A fitted model's guesses for real and hypothetical materials (not first-principles results):

Calculations on PtInTe2(110) (I-42d) covered by Co2FeGa(110), fit 2 with ML-r²SCAN+rVV10 with HSE06 band edges (remark: this method failed a lab check) yield an electron barrier of 0.16 eV. Calculations on the PbSe(100)/NbGe2(0001) interface with ML-r²SCAN+rVV10 (remark: this method failed a lab check) yield a work of separation of 1.23 J/m². With ML-r2SCAN, we obtain for a Rh4WIn3(1 1 0) slab in Im-3m, cubic a surface energy of 1.23 J/m². With ML-r2SCAN, we obtain for Ba2CuTeO6 in I4/m, tetragonal a hole mass of 2.26 m_e.